Machine-learning estimates, not calculations

crystal	space group	case	functional	remark	result
m-ZrO2	-	complex of the P-on-O substitution and the Hf-on-Zr substitution at nearest-neighbour separation	ML-predicted HSE06	-	binding energy (positive if they attract) (Hf_Zr(0) + P_O(+5) → Hf_Zr–P_O(+5)) 0.1 eV
zinc-blende ZnS	F-43m	Ag_Zn-Be_Zn complex	ML-estimated HSE06	shallow levels aren't counted	location of ε(0/-1) above the valence band edge 0.71 eV